Surrogate-model predictions

{"compound": "beta-Si3N4", "space_group": "P63/m", "system": "Ga on Si's site next to Ta on Si's site", "method": "estimated HSE06", "remark": "shallow levels aren't counted", "transition level ε(-/0) measured from the VBM [eV]": 4.42}
{"compound": "AlN (aluminum nitride)", "system": "Mo–Fe defect pair (Mo_Al–Fe_Al)", "method": "surrogate HSE06", "remark": "shallow levels aren't counted", "transition level ε(0/+) measured from the VBM [eV]": 2.77}
{"compound": "baddeleyite-type hafnium dioxide", "system": "Fe–S defect pair (Fe_i–S_O)", "method": "surrogate HSE06", "remark": "shallow levels aren't counted", "transition level ε(7+/8+) measured from the VBM [eV]": 0.27}
{"compound": "cubic diamond (carbon)", "system": "Li–O defect pair (Li_i–O_C)", "method": "ML-HSE06", "remark": "shallow levels aren't counted", "transition level ε(-/0) measured from the VBM [eV]": 3.36}
{"compound": "ZnTe (zinc telluride)", "system": "Ge–Cl defect pair (Ge_Zn–Cl_Te)", "method": "ML-estimated HSE06", "remark": "shallow levels aren't counted", "transition level ε(+/3+) measured from the VBM [eV]": 0.19}
{"compound": "3C-SiC", "space_group": "F-43m", "system": "Ga on Si's site next to Ga on Si's site", "method": "ML-HSE06", "remark": "shallow levels aren't counted", "transition level ε(-/0) measured from the VBM [eV]": 0.32}
{"compound": "Ge (germanium)", "system": "K–Te defect pair (K_i–Te_Ge)", "method": "ML-predicted HSE06", "remark": "shallow levels aren't counted", "transition level ε(+/3+) measured from the VBM [eV]": 0.47}
{"compound": "cubic indium sesquioxide", "system": "Sb–In defect pair (Sb_In–In_O)", "method": "surrogate HSE06", "remark": "shallow levels aren't counted", "transition level ε(2+/5+) measured from the VBM [eV]": 1.26}
{"compound": "cubic yttrium(III) oxide", "system": "Zn–La defect pair (Zn_Y–La_Y)", "method": "ML-estimated HSE06", "remark": "shallow levels aren't counted", "transition level ε(0/+) measured from the VBM [eV]": 0.93}
{"compound": "2H-molybdenum(IV) sulfide", "space_group": "P63/mmc, No. 194", "system": "Cl–Ca defect pair (Cl_S–Ca_Mo)", "method": "estimated HSE06", "remark": "shallow levels aren't counted", "transition level ε(-/0) measured from the VBM [eV]": 0.24}
{"compound": "alpha-aluminium oxide", "system": "O–Ca defect pair (O_i–Ca_Al)", "method": "ML-estimated HSE06", "remark": "shallow levels aren't counted", "transition level ε(3-/-) measured from the VBM [eV]": 4.65}
{"compound": "HfZrO4 (HZO)", "space_group": "Pc, No. 7", "system": "Sc–S defect pair (Sc_Zr–S_O), alloy in an ordered configuration", "method": "ML-HSE06", "remark": "shallow levels aren't counted", "transition level ε(-/+) measured from the VBM [eV]": 2.36}